Surrogate-model predictions

Calculations on TaN(11-20) (P-6m2)/Ni3S2(01-12) with ML-r2SCAN+rVV10 yield a work of interfacial separation of 3.61 J/m2.
Calculations on perovskite CaSnO3(001)/Si(100) with ML-r2SCAN+rVV10 yield a work of interfacial separation of 2.42 J/m2.
Calculations on YPd3(100)/MgSb2O6(100) with ML-r2SCAN+rVV10 (remark: this method failed a lab check: work of separation) yield a work of interfacial separation of 2.71 J/m2.
Calculations on P4/mmm BaNb4O6(100) on P63/mmc Hf(0001) with ML-r2SCAN+rVV10 yield a work of interfacial separation of 3.58 J/m2.
Calculations on VB2(10-12)/CuCrO2(1-102) with ML-r2SCAN+rVV10 (remark: this method failed a lab check: work of separation) yield a work of interfacial separation of 3.01 J/m2.
With ML-r2SCAN+rVV10, we obtain for Fm-3m ZrO2(111) on Fm-3m CaSe(100) a work of interfacial separation of 0.61 J/m2.
With ML-r2SCAN+rVV10, we obtain for the SnO2(110)–Zr(0001) interface (remark: this method failed a lab check: a work of adhesion's change between two substrates) a work of separation (WoS) of 4.62 J/m2.
Calculations on Sb(0001)/K(111) with ML-r2SCAN+rVV10 yield a work of interfacial separation of 0.72 J/m2.